Predictions of a model fitted to DFT for real and hypothetical materials (not first-principles results).

When amorphous As19Ge13Ga10Se58 is calculated with ML-r2SCAN+D3 (remark: a learned potential made the glass), the formation energy is -0.21 eV/atom.